{"compound": "VCuAl2", "space_group": "P4/mmm", "system": "(001) surface", "method": "ML-DFT-r2SCAN", "surface energy [J/m²]": 2.12}
{"compound": "La₆Ag₂Zn", "space_group": "P3̄m1", "method": "ML-DFT-r2SCAN", "plasma frequency [eV]": 2.91}
{"compound": "LiAsO₃", "space_group": "R3c", "system": "(101̄4) slab", "method": "ML-DFT-PBEsol", "surface energy [J/m²]": 0.93}
{"compound": "Ru₂Ir", "space_group": "Cmcm", "method": "ML-DFT-r2SCAN", "shear modulus [GPa]": 217}
{"compound": "Cu₂GeS₃", "space_group": "Cc", "system": "carbon at an interstitial site (Cᵢ)", "method": "an ML model of the study of a defect (r2SCAN, against HSE06's band edges)", "remark": "further charges may be stable", "defect's formation energy in mid-gap, under the growth that favours it [eV]": 3.86}
{"compound": "Ti₃Zn₃In₂Co₃Bi₆Pb₆", "space_group": "Aem2", "method": "ML-r2SCAN+rVV10", "estimated band gap [eV]": 0.00}
{"compound": "Sr2Zr7V2O21", "space_group": "I-42m", "system": "O migration by the vacancy mechanism, charge: -2, path: the easiest", "method": "ML-r2SCAN on a learned potential's paths", "migration barrier [eV]": 0.55}
{"compound": "Zn₂I₅Cl", "space_group": "P2₁/m", "method": "ML-r2SCANh", "energy of formation [eV per atom]": -0.65}